{"formula": "chalcopyrite AlAgTe2", "case": "interstitial Ag diffusion, ion charge: 1, path: the easiest", "xc": "ML-HSE06 on a learned potential's paths", "activation barrier for hopping [eV]": 0.1}
{"formula": "hexagonal SnMn3", "sg": "#194", "case": "Mn vacancy (Va_Mn) diffusion, path: the easiest", "xc": "ML-r2SCAN on a learned potential's paths", "activation barrier for hopping [eV]": 0.7}
{"formula": "Ca3N2", "sg": "Ia-3", "case": "Ca migration by the interstitial mechanism, charge: 2, path: the easiest", "xc": "ML-HSE06 on a learned potential's paths", "activation barrier for hopping [eV]": 0.8}
{"formula": "tetragonal Rh4NbMg3", "sg": "#139", "case": "interstitial Rh diffusion, path: the easiest", "xc": "ML-r2SCAN on a learned potential's paths", "activation barrier for hopping [eV]": 0.2}
{"formula": "orthorhombic AlCuBi2S5", "sg": "#71", "case": "S vacancy (Va_S) diffusion, path: the easiest", "xc": "ML-r2SCAN+rVV10 on a learned potential's paths", "activation barrier for hopping [eV]": 0.6}
{"formula": "rhombohedral ZrZnO3", "sg": "#161", "case": "Zr vacancy (Va_Zr) diffusion, ion charge: 1, path: the easiest", "xc": "ML-r2SCAN on a learned potential's paths", "activation barrier for hopping [eV]": 3.0}
{"formula": "B3 AlSb", "case": "interstitial Al diffusion, ion charge: 3, path: the easiest", "xc": "ML-r2SCAN+rVV10 on a learned potential's paths", "activation barrier for hopping [eV]": 0.8}
{"formula": "orthorhombic Fr2Na2AsPtCl9", "sg": "#19", "case": "Na vacancy (Va_Na) diffusion, ion charge: 1, path: the easiest", "xc": "ML-HSE06 on a learned potential's paths", "activation barrier for hopping [eV]": 0.6}
{"formula": "tetragonal SrO", "sg": "#129", "case": "O vacancy (Va_O) diffusion, ion charge: -2, path: the easiest", "xc": "ML-HSE06 on a learned potential's paths", "activation barrier for hopping [eV]": 0.9}
{"formula": "monoclinic Fe6Ta7Hf3C7", "sg": "#6", "case": "C vacancy (Va_C) diffusion, path: the easiest", "xc": "ML-r2SCAN on a learned potential's paths", "activation barrier for hopping [eV]": 3.3}
{"formula": "tetragonal MgLi2SiO4", "sg": "#121", "case": "Li vacancy (Va_Li) diffusion, ion charge: 1, path: the easiest", "xc": "ML-HSE06 on a learned potential's paths", "activation barrier for hopping [eV]": 0.7}
{"formula": "InGeSi", "sg": "C2/m", "case": "Ge migration by the vacancy mechanism, path: the easiest", "xc": "ML-r2SCAN on a learned potential's paths", "activation barrier for hopping [eV]": 0.8}
{"formula": "rhombohedral Sn2Au3S2", "sg": "#166", "case": "S vacancy (Va_S) diffusion, path: the easiest", "xc": "ML-r2SCAN on a learned potential's paths", "activation barrier for hopping [eV]": 1.2}
{"formula": "triclinic AlIn2AsSe3", "sg": "#1", "case": "interstitial Se diffusion, path: the easiest", "xc": "ML-HSE06 on a learned potential's paths", "activation barrier for hopping [eV]": 0.6}
{"formula": "Tl2ReO5", "sg": "P321", "case": "Re migration by the vacancy mechanism, charge: 1, path: the easiest", "xc": "ML-r2SCAN on a learned potential's paths", "activation barrier for hopping [eV]": 1.9}
{"formula": "monoclinic ordered Ga0.25Al0.75Sb", "sg": "#8", "case": "Sb vacancy (Va_Sb) diffusion, ion charge: -3, path: the easiest", "xc": "ML-HSE06 on a learned potential's paths", "activation barrier for hopping [eV]": 1.8}